Cs2NaSbF6 (space group R3)
functional: ML-r2SCAN meta-GGA
estimated band gap E_g: 5.12 eV

S12H18Fe3N4O18 (space group P-1)
functional: ML-r2SCAN+U+rVV10
estimated band gap E_g: 1.72 eV

TmBi2Pt2 (space group I4/mmm)
functional: ML-r2SCAN meta-GGA
remark: 4f levels left out
estimated band gap E_g: 0.00 eV

La8VWIr2 (space group P2/m)
functional: ML-r2SCAN meta-GGA
estimated band gap E_g: 0.00 eV

Ti7V8PtO32 (space group P1)
functional: ML-r2SCAN+U
estimated band gap E_g: 0.62 eV

V3CoRh2 (space group Cmmm)
functional: ML-r2SCAN+rVV10
estimated band gap E_g: 0.00 eV

ZrGeSi (space group I4_1/amd)
functional: ML-r2SCAN meta-GGA
estimated band gap E_g: 0.00 eV

Sr2Ti3O8 (space group C2/m)
functional: ML-r2SCAN+rVV10
estimated band gap E_g: 3.22 eV

Hg5Zn7Te12 (space group P2_1)
functional: ML-r2SCANh
estimated band gap E_g: 1.32 eV

Er2Pd5Au5 (space group C2/m)
functional: ML-r2SCAN meta-GGA
remark: 4f levels left out
estimated band gap E_g: 0.00 eV

Fr3KBaNb5O15 (space group P4/nmm)
functional: ML-r2SCAN meta-GGA
estimated band gap E_g: 0.00 eV

K4Ce2Gd2V2Co2O15 (space group R3m)
functional: ML-r2SCAN+U
estimated band gap E_g: 0.61 eV